Approximate values from a learned model (not calculations)

With ML-DFT (r2SCAN), we obtain for a (2 0 -1) slab of Y3Zn4Al2 in No. 12 a specific surface energy of 1.3 J/m2.

With ML-r²SCAN+rVV10, we obtain for the (100) surface of Zr3Cd3P in Fd-3m a specific surface energy of 1.6 J/m2.

Calculations on a (1 1 0) slab of TiRh2 in No. 71 with ML-DFT (r2SCAN) yield a specific surface energy of 2.2 J/m2.

With ML-DFT (r2SCAN), we obtain for a (-1 1 1) slab of Mg4HfN4 in No. 2 a specific surface energy of 1.5 J/m2.

Calculations on a (10-10) slab of Y3Mg2Co4Sb4Pd14 in No. 160 with ML-DFT (r2SCAN) yield a specific surface energy of 1.3 J/m2.

Calculations on the (10-1) surface of Sr2Sc3Pd9Sb7 in P-1 with ML-r²SCAN+rVV10 yield a specific surface energy of 1.0 J/m2.

With ML-DFT (r2SCAN), we obtain for a (1 0 1) slab of As2S3 (arsenic trisulfide) in No. 5 a specific surface energy of 0.2 J/m2.

With ML-DFT (PBEsol), we obtain for a (1 1 8) slab of Ti4PtGe7 in No. 119 a specific surface energy of 1.4 J/m2.

With ML-DFT (r2SCAN), we obtain for a (11-20) slab of Cr9W6N20 in No. 160 a specific surface energy of 2.7 J/m2.

Calculations on a (01-15) slab of Cu5Zr3Se8 in No. 166 with ML-r²SCAN+rVV10 yield a specific surface energy of 0.5 J/m2.

Calculations on the (110) surface of Zr2N in I41/amd with ML-DFT (r2SCAN) yield a specific surface energy of 2.3 J/m2.

Calculations on a (2 1 0) slab of SrPtSc in No. 62 with ML-DFT (r2SCAN) yield a specific surface energy of 0.7 J/m2.

With ML-DFT (r2SCAN), we obtain for a (0001) slab of TlAgZn2O4 in No. 166 a specific surface energy of 1.0 J/m2.

Calculations on the (1-20) surface of CuZrF6 in P-1 with ML-DFT (r2SCAN) yield a specific surface energy of 0.3 J/m2.

With ML-DFT (r2SCAN), we obtain for a (10-10) slab of AlZr3N4 in No. 186 a specific surface energy of 1.8 J/m2.

With ML-r²SCAN+rVV10, we obtain for a (0 1 1) slab of C6F6 in No. 14 a specific surface energy of 0.1 J/m2.

Calculations on a (0001) slab of Hf2CoP2 in No. 194 with ML-DFT (r2SCAN) yield a specific surface energy of 2.2 J/m2.

With ML-DFT (r2SCAN), we obtain for a (1 0 0) slab of Er4WN4 in No. 129 a specific surface energy of 1.6 J/m2.

Calculations on a (1 0 0) slab of HgSn2S4 in No. 82 with ML-DFT (r2SCAN) yield a specific surface energy of 0.2 J/m2.

Calculations on a (10-11) slab of NZP-type calcium zirconium phosphate with ML-DFT (r2SCAN) yield a specific surface energy of 1.1 J/m2.

Calculations on a (0 1 2) slab of Sr3Fe2Ni4P6 in No. 71 with ML-DFT (r2SCAN) yield a specific surface energy of 0.9 J/m2.

Calculations on a (1 1 0) slab of Y6Ta3Al5B8 in No. 19 with ML-DFT (r2SCAN) yield a specific surface energy of 1.8 J/m2.

Calculations on the (110) surface of BeAg2GeTe4 in I-42m with ML-r²SCAN+rVV10 yield a specific surface energy of 0.4 J/m2.

Calculations on a (3 1 0) slab of Mo3Al in No. 223 with ML-DFT (PBEsol) yield a specific surface energy of 3.2 J/m2.

Calculations on a (1 0 0) slab of Au5SnP in No. 123 with ML-DFT (r2SCAN) yield a specific surface energy of 0.6 J/m2.

With ML-DFT (r2SCAN), we obtain for a (1 1 5) slab of Ta2MoN in No. 38 a specific surface energy of 2.7 J/m2.

With ML-r²SCAN+rVV10, we obtain for a (1 2 1) slab of perovskite dysprosium orthogallate a specific surface energy of 1.7 J/m2.

Calculations on a (1 1 -1) slab of MnInLaSe in No. 9 with ML-r²SCAN+rVV10 yield a specific surface energy of 0.9 J/m2.

Calculations on the (120) surface of Lu3AlN2 in I-4 with ML-DFT (PBEsol) yield a specific surface energy of 1.4 J/m2.

Calculations on a (1 0 0) slab of HgMg3Se4 in No. 215 with ML-r²SCAN+rVV10 yield a specific surface energy of 0.7 J/m2.

Calculations on the (100) surface of Sr2AuGa3 in Pmm2 with ML-DFT (r2SCAN) yield a specific surface energy of 0.9 J/m2.

Calculations on the (0001) surface of Sr3NiN3 in P63/m with ML-DFT (r2SCAN) yield a specific surface energy of 0.6 J/m2.